Calculated results with some random noise added

- SiO2 (P3221), interstitial Ar atom with charge 0, α-quartz: approximate HSE06 activation energy for migration (along [0 0 1]) 0.29 eV
- bulk hexagonal BN, Cu in interstitial configuration carrying total charge +1: approximate HSE06 (remark: The lowest form's or the saddle's largest moves, in the smaller cell and then in HSE06, add up to over 0.8 Å, so HSE06's value is less sure) energy barrier for diffusion (excluding formation) (within the (0 0 1) plane) 0.13 eV
- Ge, interstitial S, q = 0, diamond-cubic: approximate r2SCAN migration energy (in all three dimensions) 0.96 eV
- wurtzite AlN, nearest-neighbor pair of Li on the Al site and substitutional B on the Al sublattice: approximate HSE06 energy gain upon B_Al(0) + Li_Al(-1) → B_Al–Li_Al(-1) 0.63 eV
- rutile (TiO2), vacant Ti site beside a missing O atom: approximate HSE06 (remark: sensitive to the host's soft mode; the host may rearrange around v_O–v_Ti(+1)) transition level above valence band (+1/-2) 1.18 eV
- wurtzite GaN, Ca substituting for Ga beside C in place of one Ga atom: approximate HSE06 fixed-charge binding energy for C_Ga(+1) + Ca_Ga(0) → C_Ga–Ca_Ga(+1) 1.73 eV
- zinc-blende GaAs, magnesium replacing a gallium atom next to tin in place of one gallium atom: approximate HSE06 charge-conserving binding energy for Mg_Ga(-1) + Sn_Ga(+1) → Mg_Ga–Sn_Ga(0) 0.43 eV
- Au, Re_Au bound to a nearest-neighbour Au vacancy, fcc: approximate r2SCAN migration energy (in all three dimensions) 1.06 eV
- ferroelectric orthorhombic HfO2, N on O's site next to Y on Hf's site: approximate HSE06 ε(0/-2) above the valence band maximum 2.24 eV
- 4H-SiC (P63mc), B on C's site next to a vacancy of Si: approximate HSE06 (remark: B_C–v_Si(0) can rearrange into a lower defect; B_C–v_Si can rearrange into a lower defect; v_Si can rearrange into a lower defect) charge-neutral pair binding energy 2.55 eV
- Ti, Al_Ti–V_Ti pair, hcp: approximate r2SCAN migration barrier (within the (0 0 1) plane) 0.84 eV
- zinc-blende GaSb, one Te atom in place of a host Sb atom and an extra H atom between lattice sites side by side: approximate HSE06 (remark: the host may rearrange around Te_Sb–H_i(0)) binding energy for E_F pinned at mid-gap 0.52 eV
- silicon, Ge_Si substitution paired with a C_i interstitial: approximate HSE06 transition level above valence band (0/-1) 1.3 eV
- rhombohedral LaAlO3, nearest-neighbour configuration of substitutional F on the O site and the Si-on-Al substitution: approximate HSE06 (remark: at or just beyond a band edge in HSE06) ε(+2/0) referenced to the valence band edge 5.12 eV
- C (Fd-3m), interstitial Zn atom, q = +2, diamond-cubic: approximate r2SCAN migration barrier (in all three dimensions) 0.32 eV
- β-Ga2O3, Be on the Ga sublattice adjacent to an empty Ga lattice site: approximate HSE06 (remark: Be_Ga–v_Ga(0) can rearrange into a lower defect; Be_Ga–v_Ga can rearrange into a lower defect) 0/-2 level below the conduction band minimum 2.32 eV